Estimated by a model fitted to DFT

We ran ML-estimated r2SCAN on mobile interstitial Ga in the +1 charge state in wurtzite BeO and found that its diffusion barrier is 0.95 eV.